Output of a DFT surrogate for known or invented materials (not simulated directly)

ML-r2SCAN with HSE06 band edges run on CdS₂Se₂SnZn₂ in Fmm2, N_Se, at the allowed chemical potentials that minimize its formation energy (remark: further charges may be stable) finished: defect formation energy with E_F halfway between the VBM and CBM = 2.2 eV
an ML model of the study of a defect (r2SCAN, against HSE06's band edges) run on Ga₃NO₃ in Pm, Brᵢ (remark: further charges may be stable) finished: mid-gap defect formation energy in the most favourable chemical-potential limit = 6.2 eV
ML-r2SCAN with HSE06 band edges run on ScAsO₄ (scandium arsenate) in I4₁/amd, Ge_As, at the allowed chemical potentials that minimize its formation energy (remark: further charges may be stable) finished: defect formation energy with E_F halfway between the VBM and CBM = 0.5 eV
ML-r2SCAN with HSE06 band edges run on Y3TaO7 in C2221, Mo on Ta's site, in the growth that favours it most (remark: further charges may be stable) finished: defect formation energy with E_F halfway between the VBM and CBM = 0.0 eV
ML-r2SCAN with HSE06 band edges run on GeIr₂S₃ in Cmc2₁, Irᵢ, at the allowed chemical potentials that minimize its formation energy (remark: further charges may be stable) finished: defect formation energy with E_F halfway between the VBM and CBM = 3.9 eV
ML-r2SCAN+rVV10 with HSE06 band edges run on KScP2Se7 in C2, Se vacancy, in the growth that favours it most (remark: further charges may be stable) finished: defect formation energy with E_F halfway between the VBM and CBM = 0.9 eV
an ML model of the study of a defect (r2SCAN+rVV10, against HSE06's band edges, with one trapped carrier's self-interaction removed) run on zinc gallium tin nitride ZnGa₂SnN₄ in Pc, Li_Zn (remark: further charges may be stable) finished: mid-gap defect formation energy in the most favourable chemical-potential limit = 1.5 eV
an ML model of the study of a defect (r2SCAN, against HSE06's band edges) run on ordered Hf₀.₅Ti₀.₅O₂ in P1̄, Hᵢ (remark: further charges may be stable) finished: mid-gap defect formation energy in the most favourable chemical-potential limit = 0.2 eV
ML-r2SCAN with HSE06 band edges run on FSTb in P4/nmm, Gaᵢ, at the allowed chemical potentials that minimize its formation energy (remark: further charges may be stable) finished: defect formation energy with E_F halfway between the VBM and CBM = 2.8 eV
ML-r2SCAN+rVV10 with HSE06 band edges run on silver cadmium aluminum telluride AgCd₂AlTe₄ in I4̄2m, Cd_Ag, at the allowed chemical potentials that minimize its formation energy (remark: further charges may be stable) finished: defect formation energy with E_F halfway between the VBM and CBM = 0.3 eV
ML-r2SCAN with HSE06 band edges run on dysprosium tantalum oxide DyTa₃O₉ in Pnma, Hᵢ, at the allowed chemical potentials that minimize its formation energy (remark: further charges may be stable) finished: defect formation energy with E_F halfway between the VBM and CBM = 0.0 eV
ML-r2SCAN with HSE06 band edges run on C₄MgOSi₄ in R3m, Ir_C, at the allowed chemical potentials that minimize its formation energy (remark: further charges may be stable) finished: defect formation energy with E_F halfway between the VBM and CBM = 4.3 eV
ML-r2SCAN with HSE06 band edges run on SSi₈Zn in R3m, Si_S, at the allowed chemical potentials that minimize its formation energy (remark: further charges may be stable) finished: defect formation energy with E_F halfway between the VBM and CBM = 1.5 eV
ML-r2SCAN with HSE06 band edges run on SrO (strontium oxide) in Fm3̄m, Na_Sr, at the allowed chemical potentials that minimize its formation energy (remark: further charges may be stable) finished: defect formation energy with E_F halfway between the VBM and CBM = -0.6 eV
ML-r2SCAN with HSE06 band edges run on C₉H₁₄N₂O₂S₂ in P1̄, N_S, at the allowed chemical potentials that minimize its formation energy (remark: further charges may be stable) finished: defect formation energy with E_F halfway between the VBM and CBM = 1.7 eV
ML-r2SCAN with HSE06 band edges run on Al4B6O15 in R3, Ni on Al's site, in the growth that favours it most (remark: further charges may be stable) finished: defect formation energy with E_F halfway between the VBM and CBM = 0.0 eV
ML-r2SCAN+rVV10 with HSE06 band edges run on S₈SiV₄ in F4̄3m, Alᵢ, at the allowed chemical potentials that minimize its formation energy (remark: further charges may be stable) finished: defect formation energy with E_F halfway between the VBM and CBM = 2.0 eV
ML-r2SCAN with HSE06 band edges run on CaC₂ (calcium carbide) in I4/mmm, Zn_C, at the allowed chemical potentials that minimize its formation energy (remark: further charges may be stable) finished: defect formation energy with E_F halfway between the VBM and CBM = 1.4 eV
ML-r2SCAN with HSE06 band edges run on CdSiO₃ (cadmium metasilicate) in R3̄, v_Cd, at the allowed chemical potentials that minimize its formation energy (remark: further charges may be stable) finished: defect formation energy with E_F halfway between the VBM and CBM = 1.7 eV
ML-r2SCAN with HSE06 band edges run on ordered Mg₀.₅Zn₀.₅S in R3m, Mgᵢ, at the allowed chemical potentials that minimize its formation energy (remark: further charges may be stable) finished: defect formation energy with E_F halfway between the VBM and CBM = 1.5 eV
ML-r2SCAN with HSE06 band edges run on Hf2SiN4 in C2/m, Hf vacancy, in the growth that favours it most (remark: further charges may be stable) finished: defect formation energy with E_F halfway between the VBM and CBM = 6.2 eV
an ML model of the study of a defect (r2SCAN, against HSE06's band edges) run on Co2TiO4 in Pna21, La on Ti's site (remark: further charges may be stable) finished: mid-gap defect formation energy in the most favourable chemical-potential limit = 2.3 eV
ML-r2SCAN+rVV10 with HSE06 band edges run on Cu₃VTe₄ (copper vanadium telluride) in P4̄3m, N_Te, at the allowed chemical potentials that minimize its formation energy (remark: further charges may be stable) finished: defect formation energy with E_F halfway between the VBM and CBM = 2.1 eV
ML-r2SCAN+rVV10 with HSE06 band edges run on ordered CdTe₀.₂₅Se₀.₇₅ in P4̄3m, v_Se, at the allowed chemical potentials that minimize its formation energy (remark: further charges may be stable) finished: defect formation energy with E_F halfway between the VBM and CBM = 1.3 eV